Estimates, from a fitted model

Columns: ML-estimated energy of formation [eV atom⁻¹]; ML-estimated Debye temperature [K]; ML-estimated linear expansion coefficient [10⁻⁶/K]; ML-estimated highest phonon frequency [cm⁻¹]
Al3In2: 0.04 234 24 251
In3Zr5: -0.42 266 11 236
WC4O4: -0.82 259 11 2104
KP3: -0.31 234 29 605
CuGaIr2Mn10: -0.18 379 14 301
Ag8SiSnTe8: -0.16 130 17 322
Al2Ca3Cl13Rb: -2.37 219 26 435
monoclinic Ga2O5Si (P2_1/c): -2.61 594 6.8 1096